Rough figures, taken from calculations and perturbed at random

| formula | system | theory | ε(+3/-1) measured down from the conduction band edge [eV] |
|---|---|---|---|
| rutile SnO2 | In on the Sn site paired with a N_O substitution | approximate HSE06 | 1.94 |